Estimates for ideal, clean interfaces

cubic Mg2Ge(110)/cubic SiGe(110) / ML-predicted r²SCAN+rVV10 / interface separation energy: 1.7 J m-2
cubic CoAl2O4(110)/zinc-blende BeTe(110) / ML-predicted r²SCAN+rVV10 / interface separation energy: 1.6 J m-2
orthorhombic Ca2SiO4(100)/rhombohedral SrNiF6(11-20) / ML-predicted r²SCAN+rVV10 / interface separation energy: 0.9 J m-2
Pm-3m ScPt(110) on R-3m RbNdO2(0001) / ML-predicted r²SCAN+rVV10 (remark: this method failed a lab check: work of separation) / interface separation energy: 0.4 J m-2
hexagonal Nb4AlC3(0001)/cubic LaZn(110) / ML-predicted r²SCAN+rVV10 / interface separation energy: 2.9 J m-2
orthorhombic antiperovskite Sr3SiO(010)/monoclinic ScTaO4(010) / ML-predicted r²SCAN+rVV10 / interface separation energy: 1.4 J m-2
CsCl-type NdZn(110)/orthorhombic TiSi(210) / ML-predicted r²SCAN+rVV10 / interface separation energy: 2.2 J m-2
orthorhombic Cr3C2(101)/hexagonal Nb2GaC(0001) / ML-predicted r²SCAN+rVV10 / interface separation energy: 5.2 J m-2
bcc K(110)/monoclinic Lu2WO6(101) / ML-predicted r²SCAN+rVV10 (remark: this method failed a lab check: work of separation) / interface separation energy: 0.9 J m-2
cubic TaC(100)/orthorhombic Na2PtO2(001) / ML-predicted r²SCAN+rVV10 (remark: this method failed a lab check: work of separation) / interface separation energy: 0.9 J m-2
α-MoGe2(001)/monoclinic ZnSiO3(110) / ML-predicted r²SCAN+rVV10 (remark: this method failed a lab check: work of separation) / interface separation energy: 1.4 J m-2
CsCl-type PrHg(111)/fcc Rh(111) / ML-predicted r²SCAN+rVV10 / interface separation energy: 3.5 J m-2
I4/mcm Ta2B(101) on Fm-3m TiN(100) / ML-predicted r²SCAN+rVV10 / interface separation energy: 3.5 J m-2
cubic ZrN(100)/antiperovskite Na3OCl(110) / ML-predicted r²SCAN+rVV10 (remark: this method failed a lab check: work of separation) / interface separation energy: 0.8 J m-2
cubic AlAs(100)/antifluorite K2Te(110) / ML-predicted r²SCAN+rVV10 / interface separation energy: 0.9 J m-2
Fm-3m BaF2(111) on P63/mmc SrCuAs(10-12) / ML-predicted r²SCAN+rVV10 / interface separation energy: 0.6 J m-2
hcp Er(10-10)/rhombohedral NaScO2(10-11) / ML-predicted r²SCAN+rVV10 (remark: this method failed a lab check: work of separation) / interface separation energy: 1.5 J m-2
P4/mmm FeNi(101) on Fm-3m SrCl2(111) / ML-predicted r²SCAN+rVV10 (remark: this method failed a lab check: work of separation) / interface separation energy: 0.7 J m-2
anti-Ruddlesden-Popper Ca4P2O(001)/tetragonal CuGaS2(110) / ML-predicted r²SCAN+rVV10 / interface separation energy: 0.8 J m-2
film of Rh(111) on KBr(110) (rock salt type) / ML-predicted r²SCAN+rVV10 (remark: this method failed a lab check: a work of adhesion's change between two substrates) / work of interfacial separation per unit area: 0.6 J m-2
Pm-3m MgPd(111) on P-3m1 Ba3MgNb2O9(0001) / ML-predicted r²SCAN+rVV10 (remark: this method failed a lab check: work of separation) / interface separation energy: 1.8 J m-2
Pmmn Ag3Sn(001) on I41md TaP(101) / ML-predicted r²SCAN+rVV10 / interface separation energy: 2 J m-2
tetragonal Ta2Si(101)/orthorhombic V6Si5(010) / ML-predicted r²SCAN+rVV10 / interface separation energy: 4.1 J m-2
marcasite-type CuSe2(010)/orthorhombic TiSi(110) / ML-predicted r²SCAN+rVV10 / interface separation energy: 2.1 J m-2
film of TiAl(101) on NbC(110) (rock salt type) / ML-predicted r²SCAN+rVV10 (remark: this method has passed no lab check, and failed one on pairs that react) / work of interfacial separation per unit area: 4.1 J m-2
α-Pa(110)/rhombohedral PdCoO2(0001) / ML-predicted r²SCAN+rVV10 / interface separation energy: 6.1 J m-2
monoclinic TiO(201)/trigonal Ag2F(01-11) / ML-predicted r²SCAN+rVV10 / interface separation energy: 2.8 J m-2
rock-salt HoN(100)/tetragonal K2PdCl4(001) / ML-predicted r²SCAN+rVV10 / interface separation energy: 0.5 J m-2
cubic KCl(110)/monoclinic HgCdO2(100) / ML-predicted r²SCAN+rVV10 / interface separation energy: 0.6 J m-2
cubic ScPt(110)/tetragonal MgAs4(100) / ML-predicted r²SCAN+rVV10 (remark: this method failed a lab check: work of separation) / interface separation energy: 1.5 J m-2
tetragonal CuAu(001)/cubic LaNi2(100) / ML-predicted r²SCAN+rVV10 / interface separation energy: 3.3 J m-2
cubic RuAl(100)/bcc Nb(100) / ML-predicted r²SCAN+rVV10 / interface separation energy: 5.9 J m-2